Surrogate-model predictions

alpha-aluminium oxide (space group R3̄c, No. 167), substitutional Fe on the Al site adjacent to substitutional Re on the Al site by ML-HSE06 (remark: shallow levels aren't counted) -> transition level above valence band (+1/0) 3.66 eV
beta-Ga2O3 (space group C2/m), Br on O's site next to Mg on Ga's site by surrogate HSE06 -> binding energy (positive if they attract) (between neutral defects) 4 eV
A-lanthanum(III) oxide, Cl interstitial adjacent to the O self-interstitial by ML-estimated HSE06 -> binding energy (positive if they attract) (between neutral defects) 0.4 eV
diamond cubic Si (space group Fd-3m), P on Si's site next to interstitial Li by ML-HSE06 (remark: shallow levels aren't counted) -> transition level above valence band (+2/0) 0.87 eV